compound & method & remark & Φ_m,eff [eV] \\
\hline
crystalline Sb3Hf/a-HfO2 interface & ML-DFT (r2SCAN) & a learned potential made the glass; this method failed a lab check & 4.1 \\
Ni3Fe/a-HfO2 interface, with 7 interfacial O atoms per nm² & ML-DFT (r2SCAN) & a learned potential made the glass; this method failed a lab check & 5.4 \\